Output of a DFT surrogate for possibly hypothetical materials:

Within ML-r²SCAN, trigonal Li3Mn3Zn2(0001) (space group No. 164) is found to have a surface energy γ of 0.8 J/m2.

monoclinic Zn2O(001) (space group No. 4) was studied in ML-LDA, where its surface energy γ equals 0.7 J/m2.

tetragonal YNi4As2(100) (space group No. 136) was studied in ML-r²SCAN, where its surface energy γ equals 1.7 J/m2.

Within ML-r²SCAN, the (12-32) surface of Ta3W5 (space group R-3m) is found to have a surface energy γ of 3.6 J/m2.